Surrogate-model predictions

Q: What does ML-predicted r²SCAN+rVV10 give for an Au (001)/α-silicon nitride-type Si3N4 (0001) stack (remark: this method failed its lab check)?
A: The ideal work of separation is 1.03 J/m2.

Q: What does ML-predicted r²SCAN+rVV10 give for β-ThCl4 (001)/tetragonal Cu2HgSiTe4 (001)?
A: The ideal work of separation is 0.3 J/m2.

Q: What does ML-predicted r²SCAN+rVV10 give for Pnma Cr3C2(100) on P4/mmm FePt(100)?
A: The ideal work of separation is 5.83 J/m2.

Task: estimate the ML-predicted r²SCAN+rVV10 result for rhombohedral KDyS2 (10-14)/cubic AlAs (110).
Answer: ideal work of separation 0.67 J/m2

Q: What does ML-predicted r²SCAN+rVV10 give for B2 TbZn (110)/rhombohedral InF3 (0001) (remark: this method failed a lab check: work of separation)?
A: The ideal work of separation is 2.74 J/m2.

Q: What does ML-predicted r²SCAN+rVV10 give for cubic NiAl (110)/wurtzite-stannite Cu2MgSiS4 (010) (remark: this method failed a lab check: work of separation)?
A: The ideal work of separation is 0.94 J/m2.

Task: estimate the ML-predicted r²SCAN+rVV10 result for hexagonal Zr (10-10)/cubic YB12 (110).
Answer: ideal work of separation 5.18 J/m2

Q: What does ML-predicted r²SCAN+rVV10 give for trigonal TiTe2 (0001)/monoclinic Cu2SiS3 (010) (remark: this method failed a lab check: work of separation)?
A: The ideal work of separation is 0.21 J/m2.